Surrogate-model predictions

ML-r2SCAN+rVV10 predicts that P6/mmm AlB2(10-12) on Pnma Ir3Si4(100) has a work of separation of 2.3 J/m2. ML-r2SCAN+rVV10 predicts that monoclinic Pt₃Si(101̄) on orthorhombic Sb₂Se₃(100) (remark: this method failed a lab check: work of separation) has a work of separation of 1.16 J/m2. ML-r2SCAN+rVV10 gives tetragonal YSi₂(001) on cubic RuSi(110) (remark: this method failed a lab check: work of separation) a work of separation of 2.93 J/m2. ML-r2SCAN+rVV10 gives hexagonal Dy(101̄0) on tetragonal WB(001) a work of separation of 3.72 J/m2. ML-r2SCAN+rVV10 gives Sr(001) on HfO2(001) (baddeleyite structure) (remark: this method failed a lab check: a work of adhesion's change between two substrates) a work of separation of 1.44 J/m2. ML-r2SCAN+rVV10 predicts that tetragonal SrNb₄O₆(001) on trigonal Ti₂O(0001) has a work of separation of 2.82 J/m2. ML-r2SCAN+rVV10 predicts that tetragonal ZrSiSe(001) on SiO₂(001) [I4̄2d] (remark: this method failed a lab check: work of separation) has a work of separation of 0.86 J/m2. ML-r2SCAN+rVV10 gives cubic FeNi₃(111) on P-AuBr(001) (remark: this method failed a lab check: work of separation) a work of separation of 0.63 J/m2. ML-r2SCAN+rVV10 predicts that defect chalcopyrite ZnIn₂Se₄(100) on cubic SrTiO₃(100) has a work of separation of 0.3 J/m2. ML-r2SCAN+rVV10 predicts that P63/mmc V2AlC(0001) on Cmcm CaAg(111) has a work of separation of 2.49 J/m2. ML-r2SCAN+rVV10 gives a Cu(111) coating on Ni₂B(112) (remark: this method has passed no lab check, and failed one on pairs that react) a work of separation of 3.56 J/m2. ML-r2SCAN+rVV10 predicts that orthorhombic ScSi(010) on orthorhombic FeAl₆(001) has a work of separation of 2.13 J/m2. ML-r2SCAN+rVV10 gives Fd-3m ScNi2(100) on R-3m Pt3Te4(0001) a work of separation of 2.15 J/m2. ML-r2SCAN+rVV10 gives Y(0001) on TiSi(001) (FeB structure) (remark: this method has passed no lab check, and failed one on pairs that react) a work of separation of 2.77 J/m2. ML-r2SCAN+rVV10 predicts that Cmcm SrSn(111) on I4/mmm Bi2O2Se(101) (remark: this method failed a lab check: work of separation) has a work of separation of 0.95 J/m2. ML-r2SCAN+rVV10 gives trigonal Ti₃O(0001) on orthorhombic Cu₃Ge(100) a work of separation of 3.86 J/m2. ML-r2SCAN+rVV10 gives hexagonal close-packed Lu(101̄1) on tetragonal TiSb₂(112) a work of separation of 2.55 J/m2. ML-r2SCAN+rVV10 predicts that P63/mmc MnAs(10-10) on Pmc21 AlInN2(100) [wurtzite (11-20)] (remark: this method failed a lab check: work of separation) has a work of separation of 1.44 J/m2. ML-r2SCAN+rVV10 gives tetragonal Ni₂B(101) on orthorhombic Hf₃AlN(001) a work of separation of 4.22 J/m2. ML-r2SCAN+rVV10 gives bct In(001) on cubic KHgF₃(100) (remark: this method failed a lab check: work of separation) a work of separation of 1.5 J/m2. ML-r2SCAN+rVV10 gives hexagonal InN(112̄0) on rhombohedral MoS₂(0001) a work of separation of 0.44 J/m2. ML-r2SCAN+rVV10 gives P63/mmc Be(10-11) on P63/mmc Ti3AlC2(0001) a work of separation of 4.24 J/m2. ML-r2SCAN+rVV10 gives a Pb(001) coating on BiOCl(001) (remark: this method failed a lab check: a work of adhesion's change between two substrates) a work of separation of 0.33 J/m2. ML-r2SCAN+rVV10 predicts that cubic ScS(100) on hexagonal Ti(0001) has a work of separation of 2.34 J/m2.